Ca4Si4IrPt (P-1); ML-r2SCAN meta-GGA; formation energy: -0.83 eV/atom
Gd₂MgHfO₆ (P2₁/m, monoclinic); ML-HSE06 hybrid DFT; formation energy: -3.43 eV/atom
Ga₁₁Ti₂V₁₁O₄₈ (P1, triclinic); ML-r2SCAN meta-GGA; formation energy: -2.41 eV/atom
Ca2AgBi (P4/mmm); ML-r2SCAN+rVV10; formation energy: -0.64 eV/atom
Er₆Mg₄AgP₉Rh₃ (P4/mmm, tetragonal); ML-r2SCAN+rVV10; formation energy: -1.24 eV/atom
RbGa(NH₂)F₃ (P2₁2₁2₁, orthorhombic); ML-HSE06 hybrid DFT; formation energy: -1.85 eV/atom
Ga₅Ir₂ (C2/c, monoclinic); ML-r2SCAN meta-GGA; formation energy: -0.38 eV/atom
Hf₃Cr₂ZnGa₃ (P-62m, hexagonal); ML-r2SCAN meta-GGA; formation energy: -0.34 eV/atom